Approximate values from a learned model for known or invented materials (not calculations).

With ML-r2SCAN+rVV10, we obtain for LiSbS3 (R-3) (remark: without LO-TO splitting) a maximum zone-center phonon frequency (no LO-TO splitting) of 371 cm⁻¹.
Calculations on tetragonal PbTiO3(100) covered by C40 TaGe2(10-10) with ML-r2SCAN+rVV10 (remark: this method failed a lab check) yield a work of interfacial separation of 1.93 J/m2.
Calculations on a (010) slab of Mo3GeB5 (Fmm2, No. 42) with ML-RPBE yield a DFT-RPBE adsorption energy E_ads of O of 0.14 eV.
Calculations on LiRhCdGa (F-43m) with ML-r2SCAN+rVV10 yield an E_f of -0.42 eV atom⁻¹.
Calculations on Li incorporated on the Ca sublattice (Li_Ca) in calcium metaantimonate (P-31m, No. 162) (in the growth that favours it most) with ML-r2SCAN with HSE06 band edges (remark: further charges may be stable) yield a formation energy with the Fermi level at midgap of 1.66 eV.
Calculations on Sc17Ti18N36 (I-4m2) with ML-r²SCAN (remark: without LO-TO splitting) yield a maximum zone-center phonon frequency (no LO-TO splitting) of 697 cm⁻¹.
Calculations on the GaAs/AlAs1−xSbx (x = 0.375) heterojunction, (001) orientation, at the in-plane lattice constant of GaAs with ML-HSE06+SOC (remark: this method failed a lab check) yield a conduction-band edge of the second layer above that of the first layer of 0.03 eV.
With ML-r²SCAN, we obtain for TmReSn (Pnma, No. 62) a modulus of elasticity in shear of 54 GPa.
With ML-HSE06, we obtain for TiV4Sn3Ru4O24 (P42nm, No. 102) an estimated electronic band gap of 1.56 eV.
With ML-r2SCAN+rVV10, we obtain for Pm-3m BaMoO3(111) on P63mc ZnO(10-10) (remark: this method failed a lab check) a work of interfacial separation of 2.39 J/m2.
With ML-r2SCAN+rVV10 with HSE06 band edges, we obtain for R-3m Ba3P2O8(0001) on Immm Rb2PtS2(001) a valence-band edge of the film above that of the substrate of -2.49 eV.
Calculations on Ac2Al3Ni2B3O14 (Cmme, No. 67) (at 300 K) with ML-r2SCAN+U yield a lattice thermal conductivity κl in the absence of isotopic disorder of 6.0 W/(m·K).
With ML-r2SCAN+rVV10, we obtain for PdTiTe2 (P21/c, No. 14) an E_f of -0.67 eV atom⁻¹.
Calculations on ThGeTe3 (Pnma) with ML-r2SCAN+rVV10 (remark: without LO-TO splitting) yield a maximum zone-center phonon frequency (no LO-TO splitting) of 185 cm⁻¹.
With an ML model of a learned potential, we obtain for 22La2O3–40.2SiO2–37.8TiO2 glass (mol%) a volumetric mass density of 4.52 g/cm3.
With an ML model of the study of a defect (r2SCAN, against HSE06's band edges, with one trapped carrier's self-interaction removed), we obtain for Cr incorporated on the Ca sublattice (Cr_Ca) in CaCdS2 (R-3m, No. 166) (remark: further charges may be stable) a ΔHf of the defect at EF = E_VBM + Eg/2 in its most favorable growth limit of 0.35 eV.
Calculations on Si in Co at 800 K with ML-r²SCAN yield a ΔG_seg at grain boundaries of -0.28 eV.
Calculations on P4/nmm SrHCl(001) on P63mc CdSe(10-10) with ML-r2SCAN+rVV10 (remark: this method failed a lab check) yield a work of interfacial separation of 0.27 J/m2.
Calculations on Fr2K3La2YCd2S9 (P21/c, No. 14) with ML-r2SCAN+rVV10 yield an effective mass of electrons of 0.70 m_0.
Calculations on Ag2AuAsSe4 (P4) (at 300 K) with ML-r2SCAN+rVV10 yield a lattice thermal conductivity κl in the absence of isotopic disorder of 0.36 W/(m·K).
Calculations on LuNiO3 (Pnma) with ML-r2SCAN+U yield an E_f of -2.50 eV atom⁻¹.
With ML-r²SCAN, we obtain for Al2Pb2CCl2O6 (P213) a clamped-ion permittivity ε∞ computed with the r2SCAN functional of 3.53.
With ML-r2SCAN+rVV10, we obtain for MnSiN (I212121, No. 24) a modulus of elasticity in shear of 71 GPa.
Calculations on Pd2Si on CdTe(110) with ML-r²SCAN yield an interfacial energy of 0.91 J/m2.